Rough figures, taken from calculations and perturbed at random

monoclinic ZrO2 (P21/c), Mg on Zr's site next to Nb on Zr's site; approximate HSE06; E_bind for (Mg_Zr-Nb_Zr) (q = -3) formed from Mg_Zr (q = -2) + Nb_Zr (q = -1) (> 0 is attractive): -0.56 eV
monoclinic hafnium oxide, La_Hf–Ta_Hf center; approximate HSE06 (remark: the host may rearrange around La_Hf–Ta_Hf(+2); the host may rearrange around La_Hf(+2)); E_bind for Fermi level at the host's own trapped hole's level (> 0 is attractive): 0.02 eV
h-boron nitride (P63/mmc, hexagonal), Be_B–V_B center; approximate HSE06 (remark: Be_B–v_B(-3) may not be converged; Be_B–v_B can rearrange into a lower defect; v_B can rearrange into a lower defect); E_bind for (Be_B-V_B) (q = -3) formed from Be_B (q = -1) + V_B (q = -2) (> 0 is attractive): -1.21 eV
diamond cubic silicon, Pt_Si–F_i center; approximate HSE06; E_bind for (Pt_Si-F_i) (q = +1) formed from Pt_Si (q = 0) + F_i (q = +1) (> 0 is attractive): 0.69 eV